tetragonal Cd₃BeS₄ (I4̄2m), S on the Cd site (SCd), in the growth that favours it most by ML-r2SCAN+rVV10 with HSE06 band edges (remark: further charges may be stable) -> formation energy with Fermi level at valence band top (charge -1) 3.82 eV
monoclinic SnSiO₄ (P2/c), Si on the Sn site (SiSn), in the growth that favours it most by ML-r2SCAN with HSE06 band edges (remark: further charges may be stable) -> formation energy with Fermi level at valence band top (charge -1) 6.42 eV
monoclinic Sr₂CaWO₆ (P2₁/c), Ni on the W site (NiW), in the growth that favours it most by ML-r2SCAN with HSE06 band edges (remark: further charges may be stable) -> formation energy with Fermi level at valence band top (charge -1) 4.51 eV
monoclinic Ba₃In₂P₄ (C2/c), P on the In site (PIn), in the growth that favours it most by ML-r2SCAN+rVV10 with HSE06 band edges (remark: further charges may be stable) -> formation energy with Fermi level at valence band top (charge -1) 2.62 eV
hexagonal SrNiO₃ (P6₃/mmc), missing Ni atom (VNi), in the growth that favours it most by ML-r2SCAN with HSE06 band edges (remark: further charges may be stable) -> formation energy with Fermi level at valence band top (charge -1) 7.00 eV
trigonal InSiO₃ (P3̄1m), Cd on the O site (CdO), in the growth that favours it most by ML-r2SCAN+rVV10 with HSE06 band edges (remark: further charges may be stable) -> formation energy with Fermi level at valence band top (charge -1) 7.56 eV
hexagonal Cs₂Te₂ (P6̄2m), P on the Te site (PTe), in the growth that favours it most by ML-r2SCAN+rVV10 with HSE06 band edges (remark: further charges may be stable) -> formation energy with Fermi level at valence band top (charge -1) 3.47 eV
LiCd2AlS4 (I-42m), Cd on Al's site, in the growth that favours it most by ML-r2SCAN+rVV10 with HSE06 band edges (remark: further charges may be stable) -> formation energy with Fermi level at valence band top (charge -1) 2.38 eV
orthorhombic ZnUS₃ (Pnma), P on the S site (PS), in the growth that favours it most by ML-r2SCAN with HSE06 band edges (remark: further charges may be stable) -> formation energy with Fermi level at valence band top (charge -1) 2.12 eV
trigonal LaN₅As₄ (P3̄m1), Sm on the La site (SmLa), in the growth that favours it most by ML-r2SCAN with HSE06 band edges (remark: further charges may be stable) -> formation energy with Fermi level at valence band top (charge -1) 2.43 eV
LiNbF6 (R-3), interstitial H, in the growth that favours it most by ML-r2SCAN with HSE06 band edges (remark: further charges may be stable) -> formation energy with Fermi level at valence band top (charge -1) 8.79 eV
trigonal GeO₂ (P3₁21), F on the O site (FO), in the growth that favours it most by ML-r2SCAN with HSE06 band edges (remark: further charges may be stable) -> formation energy with Fermi level at valence band top (charge -1) 5.68 eV
tetragonal AgAlSe₂ (I4̄2d), Se on the Al site (SeAl), in the growth that favours it most by ML-r2SCAN+rVV10 with HSE06 band edges (remark: further charges may be stable) -> formation energy with Fermi level at valence band top (charge -1) 2.88 eV
cubic SrTe (Fm3̄m), Fe on the Sr site (FeSr), in the growth that favours it most by ML-r2SCAN+rVV10 with HSE06 band edges (remark: further charges may be stable) -> formation energy with Fermi level at valence band top (charge -1) 3.47 eV
trigonal Sr₃Mg₂Cu₂As₄ (P3̄m1), H interstitial defect (Hᵢ), in the growth that favours it most by ML-r2SCAN with HSE06 band edges (remark: further charges may be stable) -> formation energy with Fermi level at valence band top (charge -1) 1.20 eV
orthorhombic MgCd₃Te₄ (Amm2), H interstitial defect (Hᵢ), in the growth that favours it most by ML-r2SCAN+rVV10 with HSE06 band edges (remark: further charges may be stable) -> formation energy with Fermi level at valence band top (charge -1) 3.14 eV
SiTeS (Cmmm), La on Si's site, in the growth that favours it most by ML-r2SCAN+rVV10 with HSE06 band edges (remark: further charges may be stable) -> formation energy with Fermi level at valence band top (charge -1) 3.43 eV
monoclinic LaCuSe₂ (C2/m), Br on the Se site (BrSe), in the growth that favours it most by ML-r2SCAN with HSE06 band edges (remark: further charges may be stable) -> formation energy with Fermi level at valence band top (charge -1) 3.98 eV
PbBi4S7 (Cm), Cl on S's site, in the growth that favours it most by ML-r2SCAN with HSE06 band edges (remark: further charges may be stable) -> formation energy with Fermi level at valence band top (charge -1) 2.54 eV
monoclinic Rb₅Cu₂Te₆C₆F₅ (Cm), Au on the F site (AuF), in the growth that favours it most by ML-r2SCAN+rVV10 with HSE06 band edges (remark: further charges may be stable) -> formation energy with Fermi level at valence band top (charge -1) 2.61 eV
triclinic K₂Au₂SnS₄ (P1̄), Sb on the Sn site (SbSn), in the growth that favours it most by ML-r2SCAN+rVV10 with HSE06 band edges (remark: further charges may be stable) -> formation energy with Fermi level at valence band top (charge -1) 2.45 eV
monoclinic SrCa₄P₈ (C2/m), C on the P site (CP), in the growth that favours it most by ML-r2SCAN with HSE06 band edges (remark: further charges may be stable) -> formation energy with Fermi level at valence band top (charge -1) 3.88 eV
orthorhombic Sn₂O(CN₂) (Pccn), H interstitial defect (Hᵢ), in the growth that favours it most by ML-r2SCAN with HSE06 band edges (remark: further charges may be stable) -> formation energy with Fermi level at valence band top (charge -1) 2.63 eV
orthorhombic SrLaInO₄ (Pca2₁), H interstitial defect (Hᵢ), in the growth that favours it most by ML-r2SCAN with HSE06 band edges (remark: further charges may be stable) -> formation energy with Fermi level at valence band top (charge -1) 4.81 eV
AlW4Se8 (F-43m), Bi on Se's site, in the growth that favours it most by ML-r2SCAN with HSE06 band edges (remark: further charges may be stable) -> formation energy with Fermi level at valence band top (charge -1) 2.16 eV
orthorhombic CuP₂Se (Pbca), Pd on the Se site (PdSe), in the growth that favours it most by ML-r2SCAN+rVV10 with HSE06 band edges (remark: further charges may be stable) -> formation energy with Fermi level at valence band top (charge -1) 2.59 eV
triclinic Hf₇WO₁₆ (P1), missing W atom (VW), in the growth that favours it most by ML-r2SCAN with HSE06 band edges (remark: further charges may be stable) -> formation energy with Fermi level at valence band top (charge -1) 4.98 eV
SrCRuO5 (C2/c), Tb on Ru's site, in the growth that favours it most by ML-r2SCAN with HSE06 band edges (remark: further charges may be stable) -> formation energy with Fermi level at valence band top (charge -1) 3.60 eV
LuNbO4 (I41/a), Ti on Nb's site, in the growth that favours it most by ML-r2SCAN with HSE06 band edges (remark: further charges may be stable) -> formation energy with Fermi level at valence band top (charge -1) 2.17 eV
hexagonal WSeS (P6̄m2), missing Se atom (VSe), in the growth that favours it most by ML-r2SCAN+rVV10 with HSE06 band edges (remark: further charges may be stable) -> formation energy with Fermi level at valence band top (charge -1) 3.17 eV
monoclinic Lu₃Ta₂NbO₁₂ (P2₁/m), Mg on the Lu site (MgLu), in the growth that favours it most by ML-r2SCAN with HSE06 band edges (remark: further charges may be stable) -> formation energy with Fermi level at valence band top (charge -1) 3.03 eV
cubic HfW₂O₈, N on the O site (NO), in the growth that favours it most by ML-r2SCAN with HSE06 band edges (remark: further charges may be stable) -> formation energy with Fermi level at valence band top (charge -1) 5.83 eV